Machine-learning estimates, not calculations

formula & symmetry & system & method & remark & result \\
\hline
tetragonal SrTiO3 & - & nearest-neighbour pair of substitutional N on the O site and the S_O substitutional defect & estimated HSE06 & shallow levels aren't counted & location of ε(+4/+1) above the valence band edge 1.6 eV \\
bixbyite In2O3 & - & Na on the In site next to the In vacancy & estimated HSE06 & shallow levels aren't counted & transition level above valence band (+2/+1) 0.18 eV \\
zinc-blende InP & - & Li interstitial beside Sn replacing an In atom & surrogate HSE06 & shallow levels aren't counted & +2/0 level, VBM-referenced 1.32 eV \\
zinc-blende GaAs & - & I on As's site next to a vacancy of Ga & ML-predicted HSE06 & shallow levels aren't counted & transition level above valence band (0/-1) 0.24 eV \\
diamond (C) & - & H on C's site next to La on C's site & ML-predicted HSE06 & shallow levels aren't counted & ε(+2/+1) above the valence band maximum 0.29 eV \\
m-HfO2 & - & In at a site normally held by Hf in the first coordination shell of one N atom in an interstitial position & ML-HSE06 & shallow levels aren't counted & energy of the 0/-2 transition above the valence band top 2.89 eV \\
hexagonal La2O3 & - & C occupying one La site in the first coordination shell of the La-on-O substitution & surrogate HSE06 & shallow levels aren't counted & ε(+4/+2) above the valence band maximum 2.94 eV \\
hexagonal BN & - & Be on B's site next to Fe on B's site & estimated HSE06 & shallow levels aren't counted & +1/0 level, VBM-referenced 0.21 eV \\
MgO & Fm-3m & complex of carbon replacing a magnesium atom and interstitial cobalt & surrogate HSE06 & shallow levels aren't counted & 0/-1 ionization level above the VBM 4.89 eV \\
4H-SiC & - & nearest-neighbour configuration of interstitial Li and an extra H atom between lattice sites & surrogate HSE06 & shallow levels aren't counted & location of ε(+2/0) above the valence band edge 1.22 eV \\
bixbyite Sc2O3 & - & nearest-neighbor pair of interstitial fluorine and a Cd_Sc substitution & estimated HSE06 & shallow levels aren't counted & location of ε(+1/0) above the valence band edge 0.42 eV \\
ZrSiO4 & I41/amd & K substituting for Zr next to a vacancy on the O sublattice & ML-estimated HSE06 & shallow levels aren't counted & transition level above valence band (-1/-3) 4.62 eV \\
wurtzite GaN & - & Te on N's site next to interstitial O & ML-HSE06 & shallow levels aren't counted & +1/-1 level relative to the VBM 1.99 eV \\
β-Si3N4 & - & Al_Si substitutional defect directly beside Zn occupying one Si site & surrogate HSE06 & shallow levels aren't counted & thermodynamic charge transition level (-2/-3) from the valence band 2.47 eV \\
bixbyite Y2O3 & - & C substituting for Y paired with Ge replacing an Y atom & estimated HSE06 & shallow levels aren't counted & ε(-4/-5) referenced to the valence band edge 5.66 eV \\
rutile GeO2 & - & nearest-neighbor pair of Y in place of one Ge atom and As substituting for O & surrogate HSE06 & shallow levels aren't counted & thermodynamic charge transition level (-1/-2) from the valence band 2.91 eV \\